Compound, Theory, Remark, Young's modulus E [GPa]
"amorphous boron barium oxynitride (Ba/(B+Ba) = 0.16, N/(N+O) = 0.41)", ML-r²SCAN+rVV10, a learned potential made the glass, 58
Nb0.67Sr0.33 metallic glass, ML-r2SCAN, a learned potential made the glass; the modulus is about 15% above a fully relaxed glass's, 35
amorphous Ta63Hf23Al14 oxide, ML-r²SCAN+rVV10, a learned potential made the glass, 105
amorphous Sb43Mg40Si13Hf4 oxide, ML-r²SCAN+rVV10, a learned potential made the glass, 105